Estimates for ideal, clean interfaces

I4/mmm TiH2(101) on Pm-3m HfIr3(110) by surrogate r²SCAN+rVV10 -> interfacial work of separation 4.33 J m⁻²
YGe(111)/Co<sub>2</sub>MnGe(100) by surrogate r²SCAN+rVV10 -> interfacial work of separation 3.29 J m⁻²
F-43m LiAlSi(110) on Fm-3m SnF3(100) by surrogate r²SCAN+rVV10 -> interfacial work of separation 1.44 J m⁻²
TiSi<sub>2</sub>(001) (C54 structure)–Pb(001) interface by surrogate r²SCAN+rVV10 (remark: this method has passed no lab check, and failed one on pairs that react) -> interfacial work of separation 1.28 J m⁻²
CaSe(100)/ZnGa<sub>2</sub>Te<sub>4</sub>(001) by surrogate r²SCAN+rVV10 -> interfacial work of separation 0.76 J m⁻²
MgPd(111)/Bi(01-15) by surrogate r²SCAN+rVV10 -> interfacial work of separation 1.99 J m⁻²
NiGe(001)/hexagonal CdS(11-20) by surrogate r²SCAN+rVV10 (remark: this method failed a lab check: work of separation) -> interfacial work of separation 0.79 J m⁻²
Sb(0001) on BaO-ended BaZrO3(001) (cubic perovskite structure) by surrogate r²SCAN+rVV10 (remark: this method failed a lab check: a work of adhesion's change between two substrates) -> interfacial work of separation 0.33 J m⁻²
AgScSe<sub>2</sub>(10-12)/ZnO<sub>2</sub>H<sub>2</sub>(001) by surrogate r²SCAN+rVV10 -> interfacial work of separation 1.12 J m⁻²
InP(100)/Ge(110) by surrogate r²SCAN+rVV10 -> interfacial work of separation 2.1 J m⁻²
Cu(110)/MnIr(112) by surrogate r²SCAN+rVV10 -> interfacial work of separation 3.56 J m⁻²
MoC(11-20)/LaS(100) by surrogate r²SCAN+rVV10 -> interfacial work of separation 2.07 J m⁻²
Ti<sub>2</sub>N(111)/PbCl<sub>2</sub>(100) by surrogate r²SCAN+rVV10 (remark: this method failed a lab check: work of separation) -> interfacial work of separation 1.85 J m⁻²
LuMg(100)/TiRe(100) by surrogate r²SCAN+rVV10 -> interfacial work of separation 4.31 J m⁻²
TiAl-terminated Ti<sub>3</sub>AlN(111) (antiperovskite structure)–CoAl(110) interface by surrogate r²SCAN+rVV10 (remark: this method has passed no lab check, and failed one on pairs that react) -> interfacial work of separation 4.22 J m⁻²
YAg(110)/CuCl(100) by surrogate r²SCAN+rVV10 (remark: this method failed a lab check: work of separation) -> interfacial work of separation 2.06 J m⁻²